Estimates from a network trained on simulations (not calculations)

Crystal, Symmetry, Functional, Shear modulus G [GPa]
CsZn4O8, I4/m, ML-r²SCAN, 29.2